According to ML-r2SCAN+rVV10, amorphous (Nb2O5)0.512(TiO2)0.304(In2O3)0.088(GeO2)0.096 (remark: a learned potential made the glass) has an E_form of -2.79 eV per atom.

According to ML-PBEsol with spin–orbit coupling, Au2MnZr (C2/m, #12) has a bulk resistivity at room temperature of 50 μΩ cm.

According to ML-r2SCAN+rVV10, C5H9NO6P2S (P-1, #2) has a predicted band gap of 3.74 eV.

According to ML-r2SCAN+rVV10 with HSE06 band edges, Pd(001)/Y2SiO5(001) (X2 oxyorthosilicate type) has a Schottky barrier to the conduction band of 3.92 eV.